README: all listed values are machine-learned estimates of what the stated method would give and should not be cited as calculations or measurements. Some random noise has been added.

For Na on Ga's site next to Ta on In's site in InGaZnO4 (P2/m, an ordered alloy), the binding energy (positive if they attract) (between neutral defects) expected from surrogate HSE06 hybrid DFT is about 4.5 eV.
Estimated incremental binding energy (separate cluster and interstitial minus the combined complex, all neutral) for an extra vanadium atom between lattice sites attached to a vacancy decorated with one Ga on adjacent substitutional sites in diamond cubic Si (Fd-3m) (surrogate HSE06 hybrid DFT): 2.78 eV.
At the surrogate r2SCAN meta-GGA level, the bulk-to-interface transfer energy (dopant energy at the best interface site minus that in the semiconductor) for the As_Si substitutional defect at the Si(111) face beneath a layer of Pt2Si (remark: an idealized interface) is about -0.7 eV.
What does surrogate r2SCAN meta-GGA give for the interface segregation energy (lowest-energy interface site minus semiconductor bulk site) of a single Ta interstitial at the HfH2/Si(100) interface (remark: an idealized interface)? about -1.7 eV.
In the case of the lithium-nitrogen pair (Li_Zr–N_i) in zircon (ZrSiO4), the binding energy of the complex (neutral pair from neutral constituents, positive if bound) from surrogate HSE06 hybrid DFT is 3.4 eV.
For a system consisting of Be on Ce's site next to Sr on Ce's site in ceria (CeO2) (Fm-3m), the surrogate HSE06 hybrid DFT binding energy (positive if they attract) (between neutral defects) is 0.4 eV.
According to surrogate r2SCAN meta-GGA, the segregation energy for Er on Si(100) with an interstitial Co atom at the interface (remark: an idealized interface) equals -2.3 eV.
For reference, the surrogate r2SCAN meta-GGA segregation energy for a single Al atom replacing Si at the LaGe/Si(110) interface (remark: an idealized interface) is -0.97 eV.
The interfacial work of separation obtained with surrogate r2SCAN meta-GGA for NbB(010) (CrB structure) coated with W(110), with 3/4 ML of H at the boundary (remark: not checked against measurements) is 3.6 J m⁻².
For Mn at an interstitial site at the interface of Sc3Si5 on Ge(100) (remark: an idealized interface), the surrogate r2SCAN meta-GGA minimum segregation energy (interface minus semiconductor interior, at the most favourable site) is -3.3 eV.
Turning to a complex of bismuth incorporated on the magnesium sublattice and nitrogen incorporated on the oxygen sublattice in magnesia (MgO), the surrogate HSE06 hybrid DFT pairing energy (neutral defects, positive = bound) amounts to about 5.3 eV.
System: a vacancy with one Zn and two N on neighbouring lattice sites in diamond-cubic Ge (Fd-3m); functional: surrogate HSE06 hybrid DFT; total binding energy (energy released on assembling the neutral cluster from isolated neutral defects): about 4.3 eV.
Turning to a C_Si-Taᵢ pair in Si, the surrogate HSE06 hybrid DFT pair binding energy for neutral pair from neutral constituents (isolated defects minus complex) amounts to about 0.6 eV.
In this work, the relaxed work of separation for the Sn(100)/Mo2N(101) (anti-anatase structure) junction incorporating 7.9e14 atoms/cm² of Al (remark: not checked against measurements) at the surrogate r2SCAN meta-GGA level is 1.0 J m⁻².
